Estimates, from a fitted model

# ML-estimated elastic constant C11 [GPa]; ML-estimated shear modulus [GPa]
Rh₀.₂Ir₀.₈Te₁.₆₃ is 176 43
Ag₀.₉₈Te₀.₀₂ (Fm3̄m) is 118 29
Zn0.74Fe0.18Ni0.0048Mg0.0752Al1.99O4 is 289 100
Ba₆SiGe₃C is 55 17
Mg0.97Mn0.03O2H2 is 158 37
NaNbCo₂SiO₇ is 175 51
V₃Mn is 261 64
Be₂RuO₄ is 321 90
Fe₈Cl₂O₁₁ is 211 39
Er₀.₉₇La₀.₀₃ is 82 28
Ta₀.₉₆Sc₀.₀₄ is 268 68
Ta₀.₂Mo₀.₈ is 434 120
Ir3Sb7 is 225 76
Fe₀.₄₇Co₀.₅₃ is 255 90
AlInAs2 is 101 35
Al₀.₄₉₈Mn₀.₄₄₄₆V₀.₀₄₉₄Ni₁.₀₀₈ is 171 57